ML estimates for known or invented materials (not calculations).

Compound & Symmetry & Method & Result \\
\hline
SrMg3Si2Ge2O12 & P212121 & ML-r2SCAN & hole eff. mass 12.7 m0 \\
double perovskite Sr2MgUO6 & - & ML-r2SCAN & hole eff. mass 3.4 m0 \\
NaTm(SeO3)2 & Pna21 & ML-r2SCAN & hole eff. mass 3.19 m0 \\
Sr3SeSO & Pna21 & ML-r²SCAN+rVV10 & hole eff. mass 1.51 m0 \\
Al3Sn2BW2O12 & P4/nmm & ML-r2SCAN & hole eff. mass 4.4 m0 \\
Pb4SrF10 & R-3m & ML-r2SCAN & hole eff. mass 5.2 m0 \\
Zr(PO4)F & C2/c & ML-r²SCAN+rVV10, averaged at 300 K & average effective mass of holes 4.3 m0 \\
Rb3P & P63/mmc & ML-r²SCAN+rVV10 & hole eff. mass 2.82 m0 \\
Rb2NF7 & P-1 & ML-r2SCAN & hole eff. mass 20.8 m0 \\
Na6Li6MgO7 & R-3 & ML-r2SCAN & hole eff. mass 7.3 m0 \\
Ra3Ti4Ta4O21 & C2/c & ML-r2SCAN & hole eff. mass 4.3 m0 \\
CuPaSn2S5 & Cm & ML-r²SCAN+rVV10 & hole eff. mass 0.94 m0 \\